Surrogate-model predictions

compound & space group & case & theory & remark & result \\
\hline
cubic diamond (carbon) & - & substitutional palladium dopant next to a substitutional phosphorus dopant & estimated HSE06 & - & E$_{bind}$ for $\mathrm{P_{C}}^{+1}$ + $\mathrm{Pd_{C}}^{+1}$ ⇌ ($\mathrm{P_{C}}$–$\mathrm{Pd_{C}}$)$^{+2}$ (isolated defects minus complex) -1.4 eV \\
zinc-blende cadmium telluride & - & carbon atom occupying a cadmium lattice site next to a bromine atom occupying a tellurium lattice site & ML-predicted HSE06 & - & E$_{bind}$ for $\mathrm{Br_{Te}}^{+1}$ + $\mathrm{C_{Cd}}^{0}$ + e⁻ ⇌ ($\mathrm{Br_{Te}}$–$\mathrm{C_{Cd}}$)$^{0}$ (isolated defects minus complex) 0.69 eV \\
diamond cubic silicon & - & aluminum-vacancy complex & ML-predicted HSE06 & - & E$_{bind}$ for neutral pair from neutral constituents (isolated defects minus complex) 1.76 eV \\
3C-silicon carbide & - & interstitial beryllium next to a chlorine atom occupying a carbon lattice site & estimated HSE06 & - & E$_{bind}$ for Fermi energy at the valence band edge (isolated defects minus complex) -2.43 eV \\
rhombohedral LAO & - & tungsten atom occupying an aluminum lattice site next to a sulfur atom occupying an oxygen lattice site & surrogate HSE06 & shallow levels aren't counted & transition level ε(0/−1) measured down from the CBM 0.44 eV \\
β-Ga2O3 & C2/m & C on O's site next to Na on Ga's site & surrogate HSE06 & shallow levels aren't counted & acceptor ionization energy (0/−1) 3.39 eV \\
wurtzite zinc oxide & - & titanium atom occupying a zinc lattice site next to a sulfur atom occupying an oxygen lattice site & ML-predicted HSE06 & - & E$_{bind}$ for Fermi energy at mid-gap (isolated defects minus complex) -0.16 eV \\
zinc-blende boron nitride & - & lithium atom occupying a boron lattice site next to a gallium atom occupying a boron lattice site & ML-estimated HSE06 & - & E$_{bind}$ for Fermi energy at mid-gap (isolated defects minus complex) -0.21 eV \\
HfSiO4 & I41/amd & Mg on Si's site next to W on Si's site & ML-predicted HSE06 & shallow levels aren't counted & transition level ε(−3/−4) measured from the VBM 7.04 eV \\
ferroelectric orthorhombic hafnia & - & tellurium atom occupying an oxygen lattice site next to a niobium atom occupying a hafnium lattice site & estimated HSE06 & - & E$_{bind}$ for Fermi energy at the conduction band edge (isolated defects minus complex) 0.75 eV \\
tungstenite (tungsten disulfide) & P6$_{3}$/mmc & gallium atom occupying a tungsten lattice site next to a bromine atom occupying a sulfur lattice site & surrogate HSE06 & - & E$_{bind}$ for Fermi energy at the conduction band edge (isolated defects minus complex) 1.67 eV \\
zinc-blende gallium arsenide & - & chromium hopping between interstitial positions, +2 charge state & ML-predicted r2SCAN & - & migration barrier 0.73 eV \\
quartz-type germania & - & beryllium atom occupying a germanium lattice site next to an aluminum atom occupying a germanium lattice site & ML-predicted HSE06 & - & E$_{bind}$ for $\mathrm{Al_{Ge}}^{-1}$ + $\mathrm{Be_{Ge}}^{0}$ ⇌ ($\mathrm{Al_{Ge}}$–$\mathrm{Be_{Ge}}$)$^{-1}$ (isolated defects minus complex) 0.62 eV \\
β-silicon nitride & - & selenium atom occupying a nitrogen lattice site next to a boron atom occupying a silicon lattice site & estimated HSE06 & - & E$_{bind}$ for neutral pair from neutral constituents (isolated defects minus complex) 5.79 eV \\
quartz (silica) & P3$_{2}$21 & phosphorus atom occupying an oxygen lattice site next to a hafnium atom occupying a silicon lattice site & ML-HSE06 & shallow levels aren't counted & transition level ε(+5/+4) measured from the VBM 0.36 eV \\
zinc-blende indium phosphide & F-43m & vacancy on the indium sublattice next to a potassium atom occupying an indium lattice site & estimated HSE06 & - & E$_{bind}$ for neutral pair from neutral constituents (isolated defects minus complex) 1.82 eV \\
monoclinic ordered Hf$_{0.5}$Zr$_{0.5}$O$_{2}$ & Pc & interstitial lithium next to a vacancy on the zirconium sublattice, long-range-ordered alloy & ML-estimated HSE06 & - & E$_{bind}$ for neutral pair from neutral constituents (isolated defects minus complex) 5.66 eV \\
zinc-blende ZnTe & - & vanadium hopping between interstitial positions, +2 charge state & ML-r2SCAN & - & migration barrier 1.23 eV \\
baddeleyite (zirconium dioxide) & - & silicon atom occupying an oxygen lattice site next to a chlorine atom occupying an oxygen lattice site & ML-estimated HSE06 & - & E$_{bind}$ for Fermi energy at the conduction band edge (isolated defects minus complex) 0.44 eV \\
wurtzite BeO & P63mc & Hf on Be's site next to a vacancy of O & estimated HSE06 & shallow levels aren't counted & acceptor ionization energy (0/−1) 7.14 eV \\
monoclinic IGZO & P2/m & gallium on the indium site next to an iron atom occupying a zinc lattice site, long-range-ordered alloy & ML-HSE06 & shallow levels aren't counted & transition level ε(+2/+1) measured from the VBM 0.04 eV \\
orthorhombic disilicon dinitride oxide & Cmc2$_{1}$ & lithium atom occupying a silicon lattice site next to an indium atom occupying a silicon lattice site & surrogate HSE06 & shallow levels aren't counted & transition level ε(−3/−4) measured from the VBM 3.97 eV \\
wurtzite aluminum nitride & - & interstitial iron next to a rhenium atom occupying an aluminum lattice site & ML-estimated HSE06 & - & E$_{bind}$ for $\mathrm{Re_{Al}}^{+1}$ + $\mathrm{Fe_{i}}^{+1}$ ⇌ ($\mathrm{Re_{Al}}$–$\mathrm{Fe_{i}}$)$^{+2}$ (isolated defects minus complex) 0.01 eV \\
α-aluminum oxide & - & interstitial oxygen next to a copper atom occupying an aluminum lattice site & estimated HSE06 & shallow levels aren't counted & transition level ε(−1/−2) measured from the VBM 3.93 eV \\